Values estimated by a neural network.

- I4/mmm In(101) on Pa-3 ZnSe2(100): ML-r²SCAN+rVV10 (remark: this method failed a lab check) work of separation per unit area 0.7 J/m^2
- rhombohedral KLuS2(10-14) with a cubic ScPt3(100) overlayer: ML-r²SCAN+rVV10 (remark: this method failed a lab check) work of separation per unit area 1.6 J/m^2
- cubic BAs(110) with a scheelite-type CaZnF4(001) overlayer: ML-r²SCAN+rVV10 (remark: this method failed a lab check) work of separation per unit area 1.0 J/m^2
- trigonal Si3N4(10-10) with a hexagonal Cr2AlC(0001) overlayer: ML-r²SCAN+rVV10 (remark: this method failed a lab check) work of separation per unit area 3.6 J/m^2
- tetragonal InGaAs2(100) [zincblende (110)] with a fcc Au(111) overlayer, coincidence cell 2: ML-r²SCAN+rVV10 (remark: this method failed a lab check) work of separation per unit area 1.3 J/m^2
- fcc Ag(100) with a trigonal MgCl2(0001) overlayer: ML-r²SCAN+rVV10 (remark: this method failed a lab check) work of separation per unit area 0.4 J/m^2
- Pbcm CaNb2O4(100) on P4mm PbTiO3(100): ML-r²SCAN+rVV10 (remark: this method failed a lab check) work of separation per unit area 1.6 J/m^2
- tetragonal InGaAs2(001) [zincblende (100)] with a kesterite Cu2ZnSnS4(001) overlayer: ML-r²SCAN+rVV10 (remark: this method failed a lab check) work of separation per unit area 1.5 J/m^2
- Fm-3m CaF2(110) on P63/mmc MoTe2(0001), fit 2: ML-r²SCAN+rVV10 (remark: this method failed a lab check) work of separation per unit area 0.3 J/m^2
- cubic SrZrO3(110) with an orthorhombic ScAlN2(110) [wurtzite (10-10)] overlayer: ML-r²SCAN+rVV10 (remark: this method failed a lab check) work of separation per unit area 1.9 J/m^2
- rhombohedral NiBr2(0001) with a cubic Fe(110) overlayer: ML-r²SCAN+rVV10 (remark: this method failed a lab check) work of separation per unit area 0.8 J/m^2
- trigonal Ta2C(0001) with a rutile RuO2(110) overlayer: ML-r²SCAN+rVV10 (remark: this method failed a lab check) work of separation per unit area 5.1 J/m^2
- P21212 Pd7Se4(010) on P-3m1 Sc2C(01-11): ML-r²SCAN+rVV10 (remark: this method failed a lab check) work of separation per unit area 3.2 J/m^2
- monoclinic Ga2O3(100) with a cubic CaS(100) overlayer: ML-r²SCAN+rVV10 (remark: this method failed a lab check) work of separation per unit area 0.6 J/m^2
- cubic Si(100) with a rhombohedral PtTe(0001) overlayer: ML-r²SCAN+rVV10 (remark: this method failed a lab check) work of separation per unit area 1.1 J/m^2
- tetragonal SnO2(100) with a cubic SrMg(100) overlayer: ML-r²SCAN+rVV10 (remark: this method failed a lab check) work of separation per unit area 3.4 J/m^2